Estimates from a network trained on simulations for known or invented materials:

Cr(110) on Pd-ended PdCoO2(0001) / ML-r²SCAN+rVV10 (remark: this method failed a lab check) / Wad (capped at 2γ_metal): 5 J m-2
Sb(0001) on PbWO4(101) (scheelite structure) / ML-r²SCAN+rVV10 (remark: this method failed a lab check) / Wad (capped at 2γ_metal): 0.27 J m-2
Ir(001) on Sn-ended SrSnO3(010) (orthorhombic perovskite structure) / ML-r²SCAN+rVV10 (remark: this method failed a lab check) / Wad (capped at 2γ_metal): 2.4 J m-2
Co(0001) on Ti-ended Ti2AlN(0001) / ML-r²SCAN+rVV10 (remark: this method failed a lab check) / Wad (capped at 2γ_metal): 5 J m-2
Pd(001) on Hf-ended HfB2(0001) (aluminium diboride structure) / ML-r²SCAN+rVV10 (remark: this method failed a lab check) / Wad (capped at 2γ_metal): 4.2 J m-2
Pd(001) on TaN-ended ε-TaN-type TaN(11−21) / ML-r²SCAN+rVV10 (remark: this method failed a lab check) / Wad (capped at 2γ_metal): 3.7 J m-2
In(101) on Ta2Si(101) / ML-r²SCAN+rVV10 (remark: this method failed a lab check) / Wad (capped at 2γ_metal): 1.0 J m-2
Au(111) on TiAl-ended Ti3AlC(111) / ML-r²SCAN+rVV10 (remark: this method failed a lab check) / Wad (capped at 2γ_metal): 2.4 J m-2